Rough figures, taken from calculations and perturbed at random.

The predicted E_mig for 3D diffusion for interstitial silver diffusion in rhombohedral lanthanum aluminum oxide (singly positive), using approximate r2SCAN, is about 1.12 eV.
Modelling interstitial arsenic diffusion in ZnO (zinc(II) oxide) (triply positive) (remark: In r2SCAN a form with the displaced host atom further from the guest, or the host further rearranged, lies up to 0.4 eV below the lowest compact form) with approximate r2SCAN, one finds that the migration energy for two-dimensional diffusion in the (0 0 1) plane is about 0.30 eV.
For reference, the approximate HSE06 E_mig along [0 1 0] for Ti migration by the interstitial mechanism in YF3 (Pnma, orthorhombic, charge +4) is about 1.46 eV.
According to approximate r2SCAN, the E_mig along [0 0 1] for interstitial aluminum diffusion in rutile stannic oxide (triply positive) equals about 0.31 eV.
Turning to interstitial tantalum diffusion in ZnSe (zinc(II) selenide) (doubly positive, unpaired electrons: 3) (remark: If the spin changes on the way, to 1 unpaired electrons, the barrier in r2SCAN could be as low as 1.30 eV), the approximate HSE06 E_mig for 3D diffusion amounts to 1.63 eV.
For interstitial iron diffusion in zircon-type hafnium orthosilicate (net charge 0, unpaired electrons: 2), approximate r2SCAN gives the E_mig along [0 0 1] as 0.1 eV.
For the migration energy for two-dimensional diffusion in the (0 0 1) plane for interstitial lanthanum diffusion in tetragonal stannous oxide (triply positive) (remark: In r2SCAN a form with the displaced host atom further from the guest, or the host further rearranged, lies up to 0.3 eV below the lowest compact form), the approximate r2SCAN value is 1.36 eV.
For Cl migration by the vacancy mechanism in TiO2 (I41/amd, anatase, on O's site, paired with a vacancy of O, charge +3) (remark: The r2SCAN search in 96 sites also met a path whose top is at only about 1.5 eV), the E_mig for 3D diffusion at the approximate HSE06 level of theory is 2.39 eV.
In the case of Mg migration by the interstitial mechanism in SiGe (F-43m, ordered zinc-blende, charge +2), the E_mig for 3D diffusion from approximate HSE06 is about 0.93 eV.
Turning to interstitial phosphorus diffusion in bixbyite scandium(III) oxide (net charge +5) (remark: r2SCAN's barrier changed by -0.66 eV from the smaller supercell to the larger, so it may not be converged in the cell's size), the approximate r2SCAN E_mig for 3D diffusion amounts to 2.16 eV.
The approximate HSE06 data give the E_mig for 3D diffusion for N migration by the interstitial mechanism in InP (F-43m, zinc-blende, charge +1, unpaired electrons: 2) (remark: If the spin changes on the way, to 0 unpaired electrons, the barrier in r2SCAN could be as low as 1.08 eV; If the spin changes on the way, to 0 unpaired electrons, the barrier in HSE06 could be as low as 1.18 eV) as about 2.17 eV.
In approximate HSE06, the migration energy for two-dimensional diffusion in the (0 0 1) plane associated with interstitial chromium diffusion in GaN (gallium(III) nitride) (triply positive, unpaired electrons: 3) is about 2.1 eV.
The approximate HSE06 E_mig along [0 0 1] for N migration by the interstitial mechanism in YF3 (Pnma, orthorhombic, charge -3) (remark: r2SCAN's barrier changed by +0.31 eV from the smaller supercell to the larger, so it may not be converged in the cell's size) is 1.72 eV.
